Neural-network predictions for real and hypothetical materials (not calculations).

[ML-r2SCAN+U+rVV10 and HSE06] NH4CoO(TaO4)·H2O (P21): low-frequency dielectric constant = 9.5
[ML-r2SCAN+rVV10] hexagonal LaZn5 (10-10)/cubic CaS (100), lattice match 2 (remark: this method failed a lab check): W_sep = 0.87 J m⁻²
[ML-HSE06] Hg3Te2Se (C2): high-frequency dielectric constant ε_∞ = 10.7
[ML-r²SCAN] YbHg2Si2 (I4/mmm), (103) surface: specific surface energy = 0.57 J m⁻²
[ML-r2SCAN+rVV10] hexagonal Cd (0001)/cubic VFeSb (110) (remark: this method failed a lab check): W_sep = 1.67 J m⁻²
[ML-r2SCAN+rVV10] Sc5Bi4 intermetallic (I4/m): formation energy = -0.72 eV/atom
[ML-r²SCAN] a-B2O3-SiO2 (molar ratio 62.6:37.4) (remark: a learned potential made the glass): static dielectric constant ε_0 = 3.64
[ML-r2SCAN+rVV10] Ga2 Ge1 Mg1 P4 (Pc), (010) surface plane: ionisation energy = 5.47 eV
[ML-r2SCANh] Ag8 Ge3 Pb1 S8 Se4 (Cm): formation energy = -0.28 eV/atom
[ML-r²SCAN] Ca6NiN5 (P63/mcm) (remark: without LO-TO splitting): highest-frequency Γ mode without LO–TO splitting = 753 cm^-1
[ML-r²SCAN] stack with a mixed oxide of lutetium (50%) and tin (50%) between amorphous SiO2 and amorphous HfO2 (remark: a learned potential made the glass; this method failed a lab check; the HfO2 is largely crystalline): ΔV_T = -0.131 V
[ML-r²SCAN] CoZnB (Cmcm): bulk modulus = 178 GPa
[ML-r²SCAN] BaZn2In9 (P6/mmm): estimated band gap E_g = 0.00 eV
[an ML model of a dielectric-dependent hybrid with spin–orbit coupling] β-Al1.5In0.25Ga0.25O3/β-Ga1.25Al0.75O3 heterojunction on β-Al0.5Ga1.5O3(001) (remark: this method failed a lab check): valence band offset E_v(β-Al1.5In0.25Ga0.25O3) − E_v(β-Al0.75Ga1.25O3) = -0.20 eV
[ML-r2SCAN+rVV10] Au3 Co2 F6 Se6 Sr4 (Pmm2): plasma energy = 1.44 eV
[ML-r2SCAN with HSE06 band edges] Ga3Se4 (C2/m), As on Se's site, in the growth that favours it most (remark: further charges may be stable): energy of defect formation with the Fermi level at the gap centre = 0.58 eV